Estimated by a model fitted to DFT

## SiC (P63mc), Mn migration by the vacancy mechanism, 4H, on C's site, paired with a vacancy of C, charge -2
ML-HSE06 results
migration enthalpy: 3.9 eV